Neural-network predictions for known or invented materials (not simulated directly):

junction between LaScO3 and Ca0.5Ba0.5SnO3, coherently strained to (001)-oriented NdScO3 by an ML model of a dielectric-dependent hybrid+SOC (remark: this method failed a lab check) → valence band offset (LaScO3 relative to Ba0.5Ca0.5SnO3) 0.76 eV
junction between LaSc0.25Al0.75O3 and BaZrO3, coherently strained to (001)-oriented SrTiO3 by an ML model of a dielectric-dependent hybrid+SOC (remark: this method failed a lab check) → valence band offset (LaAl0.75Sc0.25O3 relative to BaZrO3) 0.31 eV
β-Al1.25In0.25Ga0.5O3/β-Al1.25Ga0.75O3 on β-Al1.5In0.25Ga0.25O3(001) by an ML model of a dielectric-dependent hybrid+SOC (remark: this method failed a lab check) → valence band offset (β-Al1.25In0.25Ga0.5O3 relative to β-Al1.25Ga0.75O3) 0.03 eV
junction between LaScO3 and Sr0.5Ba0.5TiO3, coherently strained to (001)-oriented Sr0.5Ca0.5Zr0.75Ti0.25O3 by an ML model of a dielectric-dependent hybrid+SOC (remark: this method failed a lab check) → valence band offset (LaScO3 relative to Ba0.5Sr0.5TiO3) -0.35 eV
junction between AgTaO3 and Ba0.5Sr0.5Hf0.25Ti0.75O3, coherently strained to (001)-oriented BaTiO3 by an ML model of a dielectric-dependent hybrid+SOC (remark: this method failed a lab check) → valence band offset (AgTaO3 relative to Ba0.5Sr0.5Hf0.25Ti0.75O3) 0.44 eV
junction between β-Ga2O3 and β-Ga0.75Al1.25O3, coherently strained to (001)-oriented β-Al0.75Ga1.25O3 by an ML model of a dielectric-dependent hybrid+SOC (remark: this method failed a lab check) → valence band offset (β-Ga2O3 relative to β-Al1.25Ga0.75O3) 0.20 eV
junction between Pb0.5Ca0.5HfO3 and Pb0.5Sr0.5HfO3, coherently strained to (001)-oriented Sr0.5Pb0.5Zr0.75Sn0.25O3 by an ML model of a dielectric-dependent hybrid+SOC (remark: this method failed a lab check) → valence band offset (Ca0.5Pb0.5HfO3 relative to Sr0.5Pb0.5HfO3) 0.18 eV
junction between NaTaO3 and BaTiO3, coherently strained to (001)-oriented SrTiO3 by an ML model of a dielectric-dependent hybrid+SOC (remark: this method failed a lab check) → valence band offset (NaTaO3 relative to BaTiO3) -0.68 eV